These notes report only estimates from a machine-learned model of what the named methods would give, not calculations or measurements. Some random noise has been added.

Here the segregation energy (energy change on moving the dopant from inside the semiconductor to its most stable interface site) for one Se atom in place of a host Si atom at the interface between NiP (relaxed from COD 1537574) and Si(110) (remark: an idealized interface) is given by surrogate r2SCAN as -1.9 eV.
Surrogate HSE06 puts the binding energy (separated minus paired, all defects neutral) for one Cr atom in place of a host B atom and a vacancy on the As sublattice on neighbouring sites in BAs (F-43m) at about 2.89 eV.
When SiGe, ordered as zinc blende (the real alloy is random) with the Au_i defect sitting right next to one Ru atom in place of a host Si atom (remark: all defects neutral) is treated with surrogate HSE06, the defect-defect binding energy is about 2.4 eV.
The short answer is that the surrogate HSE06 neutral complex binding energy for a single H atom replacing S in the first coordination shell of one Mn atom in place of a host Mo atom in MoS2 (P63/mmc) is 1.0 eV.
The surrogate r2SCAN result for the relaxed interfacial work of separation of the Bi(0001)/tungsten carbide-type TaN(10-10) interface after the addition of a sheet density of 8.9e14 Cl atoms per cm² (remark: not checked against measurements) is about 0.15 J/m².
The pairing energy (isolated neutral defects minus neutral pair, positive if bound) for the nearest-neighbour configuration of an extra Hf atom between lattice sites and a single As atom replacing O in CeO2, according to surrogate HSE06, is about 1.2 eV.
With the surrogate HSE06 functional, the pair stabilization energy (energy saved by combining two neutral defects into a neutral complex) for Pt at an interstitial site immediately neighbouring one Bi atom in place of a host Zn atom in crystalline InGaZnO4, with Ga and Zn ordered in rows works out to about 0.5 eV.
Evaluating the interface segregation energy (lowest-energy interface site minus semiconductor bulk site) for Zn on the Si sublattice at the boundary between Si(110) and a film of FeCo2Si (remark: an idealized interface) with surrogate r2SCAN gives about -1.9 eV.
Surrogate r2SCAN predicts the segregation energy per dopant atom for one Mn atom in an interstitial position sitting between the amorphous La0.8Si0.2O1.6 film and the Si(001) surface (remark: an idealized interface; a learned potential made the glass) to be about 0.2 eV.
For the trapping energy (energy released when the neutral cluster binds one more neutral interstitial) for the complex formed when the Nb_i defect joins the Sn4V cluster in silicon, the surrogate HSE06 value is about 1.5 eV.
The surrogate HSE06 functional places the pair dissociation energy (energy needed to split the neutral pair into isolated neutral defects) for the Mg_Ga substitutional defect and a single Au atom replacing Ga on neighbouring sites in GaP at 0.5 eV.
For the association energy (energy released on pairing, with all species neutral) of a pair of adjacent defects in bixbyite Sc2O3 comprising La occupying one Sc site and substitutional Br on the O site, surrogate HSE06 yields about 1.11 eV.
For the nearest-neighbour configuration of Sr at a site normally held by Si and substitutional Sr on the Si site in SiGe, we find the surrogate HSE06 neutral-state binding energy to be 1.42 eV.
Using surrogate HSE06, we find that the pair binding strength (energy by which the neutral pair lies below its separate neutral constituents) for GeO2 (P3121) with the Ta interstitial sitting right next to an extra F atom between lattice sites is about 5.08 eV.
For the separation energy per unit area (after relaxation, impurity kept on the side that minimizes the energy) for RuSi(110) (caesium chloride structure) covered first with 2.8 atoms/nm² of H and then with Pb(001) (remark: not checked against measurements), the surrogate r2SCAN value is 0.9 J/m2.
